At the ML-r2SCAN+rVV10 level, Cmcm NbB(010) on F-43m BP(110) (remark: this method failed a lab check) shows a work per unit area to separate the interface into two free surfaces of 3.89 J/m^2.
At the ML-r2SCAN with HSE06's shift level, Se0.54Ge0.38Ta0.08 glass (remark: a learned potential made the glass; this method failed a lab check) shows an estimated optical band gap (Tauc) of 1.18 eV.
According to ML-r²SCAN, a neutral nitrogen-site vacancy in MgNNi2Rh [P4/mmm] (N-rich growth conditions) has a formation energy of 0.76 eV.
According to ML-r2SCAN+rVV10, Br8P3 [P-3m1] (remark: without LO-TO splitting) has a highest optical phonon frequency at Γ of 461 cm^-1.